Crystal; Symmetry; Case; Functional; Result
In4Pt5Fe; P4/mmm; -; ML-r2SCAN meta-GGA; maximum spin moment within an atomic sphere 3.32 μB
HgNaK2F6; I4/mmm; -; ML-r2SCAN shifted to the HSE06 gap; real part of the refractive index for E ∥ c at 589 nm 1.65
Ac2IF5; P3m1; -; ML-r2SCAN shifted to the HSE06 gap; zero-frequency electronic refractive index 1.75
Ag3Al9Sc14Y; P-43m; -; ML-r2SCAN meta-GGA; unscreened Drude ħω_p 1.77 eV
Fe2NiCl6; P-3m1; -; ML-r2SCAN+U+rVV10 shifted to the HSE06 gap; theoretical maximum power conversion efficiency of a 0.5 μm thick solar cell from direct absorption 0.3 %
Nb4Hf4Si7; I4/mmm; -; ML-r2SCAN meta-GGA; magnetic moment per atom 0.000 Bohr magnetons per atom
WCo7TiS7; P-31m; -; ML-r2SCAN meta-GGA; reflectance (λ = 633 nm) 53.4 %
Zn4Cu2Hf3; Pbam; -; ML-r2SCAN meta-GGA; universal anisotropy index A^U 0.70
C14H8I2P4; P21/c; -; ML-r2SCAN + spin-orbit coupling; valence-band spin-splitting coefficient α 0.0000 eV Å
Zn2Co3Mn; I-4m2; -; ML-r2SCAN meta-GGA; ratio of absorption cross-section to particle volume for a small sphere suspended in water at wavelengths of 700 to 1350 nm 5.43 μm²/μm³
La3Ni2Zr4; C2/m; -; ML-r2SCAN meta-GGA; electronic density of states N(E_F) with SO coupling 0.98 per eV per atom
GaAg8Al3; R3m; -; ML-r2SCAN meta-GGA; universal anisotropy index A^U 1.45
PdIr2RuHf6; R3; -; ML-r2SCAN meta-GGA; Poisson's coefficient ν 0.351
CaSnN2Zn; P4mm; -; ML-r2SCAN meta-GGA; plasma frequency along the direction where it is lowest 0.63 eV
ZrScGe2; P4/mmm; -; ML-r2SCAN meta-GGA; elastic tensor component C33 174 GPa
Y2Ba2O5; C2/m; Ag interstitial (Ag_i); ML-r2SCAN, against HSE06's band edges; deepest defect level measured from the nearest band edge 0.94 eV